RhSBr (C2/m) by ML-r2SCAN+rVV10 → hole mass 1.8 m_e
Fdd2 Y3Ge5(011) on P-3m1 PtS2(0001) by ML-r2SCAN+rVV10 with HSE06 band edges (remark: this method failed a lab check) → φ_Bn 0.6 eV
(001) monoclinic Sr2P7Br surface (P2_1/m, monoclinic), from the bulk band edges by ML-r2SCAN+rVV10 → valence band maximum below the vacuum level 4.9 eV
amorphous Sb38In23Al20Sn19 oxide by ML-r2SCAN+rVV10 (remark: a learned potential made the glass) → formation energy relative to the pure elements -1.9 eV/atom
(100) tetragonal Zr5SbOs2 surface (P-4m2, tetragonal) by ML-r2SCAN meta-GGA → specific surface energy 1.7 J/m2
Ge0.78125Si0.21875/Ge0.6875Si0.3125, coherently strained to (001)-oriented Si0.9375Ge0.0625 by ML-HSE06+SOC (remark: this method failed a lab check) → valence band offset of the first layer with respect to the second layer 0.1 eV
orthorhombic CuNiSbS3 (P2_12_12_1, orthorhombic), Cu-on-Ni antisite by ML-HSE06 hybrid DFT (remark: further charges may be stable) → (0/-1) CTL above the VBM 1.0 eV
HfRh3 on top of Ga2AsSb(001) by ML-r2SCAN with HSE06 band edges (remark: this method failed a lab check) → φ_Bn 0.2 eV
monoclinic Mg2Si5O12 (C2/m, monoclinic) by ML-r2SCAN meta-GGA → α_V/3 at 300 K 4 ×10⁻⁶ K⁻¹
ScIr on top of diamond(001) by ML-r2SCAN with HSE06 band edges (remark: this method failed a lab check) → φ_Bn 4.3 eV
monoclinic BaPd2GaP (P2_1/m, monoclinic) by ML-r2SCAN meta-GGA → E_f -0.8 eV/atom
non-crystalline SiO2-Y2O3-SrO (molar ratio 69.1:21.2:9.7) by ML-r2SCAN+rVV10 (remark: a learned potential made the glass) → formation energy relative to the pure elements -3.3 eV/atom
amorphous Y61Mg20Se19 oxynitride with 25% N by ML-r2SCAN meta-GGA (remark: a learned potential made the glass) → energy of formation (E_form) -2.7 eV/atom
orthorhombic Pr3O2F5 (Pnma, orthorhombic) by ML-r2SCAN meta-GGA → static k value 13
Hf8Zr4Se3SO20 (P4/nmm) by ML-HSE06, on the structure from r2SCAN → electronic contribution to the relative permittivity at the HSE06 level 5.6
sodium fluoride (001) (rock salt type) with an iridium(001) overlayer by ML-r2SCAN+rVV10 with HSE06 band edges → φ_Bn 4.9 eV